Estimated by a model fitted to DFT

m-hafnium(IV) oxide, B–F complex (B$_\text{Hf}$–F$_\text{O}$)
functional: estimated HSE06
E$_{bind}$ ((B$_\text{Hf}$-F$_\text{O}$) (q = -1) from B$_\text{Hf}$ (q = -2) + F$_\text{O}$ (q = +1), positive = bound): 1.1 eV

4H-carborundum, Ge–Hf complex (Ge$_\text{C}$–Hf$_\text{Si}$)
functional: ML-predicted HSE06
E$_{bind}$ (neutral defects, positive = bound): -0.17 eV

low quartz (silicon(IV) oxide), Li–vacancy complex (Li$_\text{Si}$–V$_\text{O}$)
functional: ML-estimated HSE06
E$_{bind}$ ((Li$_\text{Si}$-V$_\text{O}$) (q = +1) from Li$_\text{Si}$ (q = -1) + V$_\text{O}$ (q = +2), positive = bound): 5 eV